Machine-learning estimates, not calculations

With surrogate HSE06, we obtain for platinum at a carbon site paired with interstitial nickel in diamond a binding energy for all-neutral constituents of 2.57 eV.

With ML-HSE06, we obtain for Ni(i)^+2 in GaSb (F-43m) (zinc-blende) a long-range migration barrier of 0.68 eV.

With estimated HSE06, we obtain for the Sc_Al-Ti_Al pair in θ-Al2O3 a binding energy of the pair in charge state +1 of 0.09 eV.

Calculations on substitutional Sn on the Si site with O occupying one Si site as its nearest neighbour in c-Si with ML-predicted HSE06 yield a binding energy (positive if they attract) (O_Si(+1) + Sn_Si(0) → O_Si–Sn_Si(+1)) of 0.71 eV.